Rough figures, taken from calculations and perturbed at random.

At the approximate r²SCAN level, the E_seg,min for the Ca impurity in Au at T = 900 K is -0.24 eV.
Q: What is the approximate r²SCAN E_seg,min for the Sb impurity in Cu at T = 600 K? A: -1.2 eV.
For Hg in hcp Co at 500 K, we find the approximate r²SCAN E_seg,min to be -0.49 eV.
For the Ti impurity in Ni at T = 900 K, the E_seg,min at the approximate r²SCAN level of theory is about -0.5 eV.
With exchange and correlation described by approximate r²SCAN, the E_seg,min for the Tl impurity in Ta at T = 750 K is -0.4 eV.
As for the O impurity in Au at T = 550 K, the E_seg,min with approximate r²SCAN comes out at about -0.61 eV.
Using approximate r²SCAN, we find that the E_seg,min for the Mo impurity in Rh at T = 500 K is about -0.12 eV.
This section concerns Ba dissolved in Co (hcp) at 600 K, whose E_seg,min in approximate r²SCAN is -0.69 eV.
For the Te impurity in Au at T = 700 K, we find the approximate r²SCAN E_seg,min to be about -0.75 eV.
Q: What is the approximate r²SCAN E_seg,min for the Os impurity in Pd at T = 500 K? A: about -1.00 eV.
Result for the Sn impurity in Cu at T = 650 K, approximate r²SCAN level, E_seg,min: about -1.38 eV.
Approximate r²SCAN | Ni in Pt at 400 K | E_seg,min | about -0.1 eV
Approximate r²SCAN | the N impurity in Co at T = 750 K | E_seg,min | -1.1 eV
Checked the approximate r²SCAN E_seg,min for the Te impurity in Al at T = 450 K and got about -1.5 eV.
The approximate r²SCAN functional places the E_seg,min for vanadium dissolved in Co (hcp) at 850 K at about -0.07 eV.
In the case of the P impurity in Ta at T = 450 K, the E_seg,min from approximate r²SCAN is -3.5 eV.
Approximate r²SCAN | the Hg impurity in W at T = 750 K | E_seg,min | -1.9 eV
